Task: estimate the ML-r2SCAN+U result for V5O3F18 (P-1).
Answer: effective mass of holes 26 m_e

Q: What does ML-r2SCAN meta-GGA give for monoclinic Sr3Ga2S6 (C2/c, No. 15)?
A: The effective mass of holes is 1.2 m_e.

Task: estimate the ML-r2SCAN+U result for tetragonal Fr2NaCoF6 (I4/mmm, No. 139).
Answer: effective mass of holes 17 m_e

Task: estimate the ML model of a calculation of effective masses (r2SCAN on HSE06's structure, without spin-orbit coupling) result for monoclinic Ga2Ti2O7 (C2/m, No. 12).
Answer: average hole effective mass 2.6 m_e

Q: What does ML-r2SCAN+rVV10 give for monoclinic Li3Y3HfSb2Te11 (P21, No. 4)?
A: The effective mass of holes is 0.6 m_e.

Task: estimate the ML-r2SCAN+U+rVV10 result for triclinic LiWCl6 (P-1, No. 2).
Answer: effective mass of holes 6 m_e

Task: estimate the ML-r2SCAN meta-GGA result for trigonal KBaAsO4 (P3m1, No. 156).
Answer: effective mass of holes 5 m_e

Task: estimate the ML-r2SCAN+U result for tetragonal Rb2TlScO4 (I-4, No. 82).
Answer: effective mass of holes 5 m_e

Q: What does ML-r2SCAN+U give for triclinic Cu3As2O8 (P-1, No. 2)?
A: The effective mass of holes is 6 m_e.

Q: What does ML-r2SCAN+U give for triclinic Y3TiO6 (P-1, No. 2)?
A: The effective mass of holes is 15 m_e.

Q: What does ML-r2SCAN meta-GGA give for hexagonal CaAlGeH (P63mc, No. 186)?
A: The effective mass of holes is 0.4 m_e.

Q: What does ML-r2SCAN+U give for triclinic Bi15ScZr8O40 (P1, No. 1)?
A: The effective mass of holes is 3.1 m_e.

Task: estimate the ML-HSE06 with spin-orbit coupling where it matters, averaged at 300 K, over all directions result for rhombohedral GeSiTe3 (R-3, No. 148).
Answer: average hole effective mass (HSE06) 0.6 m_e

Q: What does ML-r2SCAN+rVV10 give for C6H4BF3O2 (P-1)?
A: The effective mass of holes is 5 m_e.

Task: estimate the ML-r2SCAN, without spin-orbit coupling, averaged at 300 K, over all directions result for In3GaS6 (Cc).
Answer: average hole effective mass 1.9 m_e

Q: What does ML-r2SCAN+rVV10 give for monoclinic Si10H15NO2S (P21, No. 4)?
A: The effective mass of holes is 4 m_e.